Ce2Tl2Te3Se (Pnnm) was studied in ML-r2SCAN+rVV10, where its estimated bandgap energy equals 0.61 eV.
Ni4Nb2O9 (P3c1) was studied in ML-r2SCAN+U, where its G-modulus equals 74 GPa.